Estimates, from a fitted model

# ML-estimated band gap E_g [eV]; ML-estimated Debye temperature [K]
NaInSi2S6 is 2.91, 272
Ba3Cu2O5Sc2Se2 is 2.73, 317
GdOBiS2 is 1.00, 224
PdSe0.05S1.95 is 0.79, 248
Y4Ge3Se6O6 is 2.34, 264
Ag2HgGeTe4 is 0.39, 151
Cs3Mg2P7O21 is 7.71, 415
copper sodium bismuth selenide (Cu0.4116Na0.0084Bi2Se3) is 0.64, 158
strontium neodymium telluride (SrNd2Te4) is 1.44, 183
RbEuSiS4 is 1.77, 209
HoHgGeSe4 is 1.90, 185
gallium sodium sulfide (Ga1.96Na0.04S2.95) is 3.05, 309
Sb3ClO4 is 3.12, 230
As2Hg2O7 is 3.04, 252
sodium gold iodide (NaAuI4) is 1.27, 104
Ca2Ge0.45Si2.55PbO9 is 4.55, 455
K6Si6HgPb3S19 is 2.53, 202
AgSb2I7 (Fd-3m) is 1.80, 113
hafnium silver oxide (Hf0.9Ag0.1O2) (P-3m1) is 3.81, 408
Te0.3H4Se0.7O5 is 4.59, 296
CsAg3Se1.92S0.08 is 0.94, 147
potassium palladium sulfide (K2PdS8) is 1.85, 211
NbClSe2O7 is 3.51, 272
holmium calcium platinum oxide (Ho2CaPtO6) is 2.57, 392